Estimated by a model fitted to DFT

Calculations on an extra Co atom between lattice sites in the first coordination shell of Cl at a site normally held by C in 4H-SiC with estimated HSE06 (remark: shallow levels aren't counted) yield a transition level above valence band (0/-1) of 2.97 eV.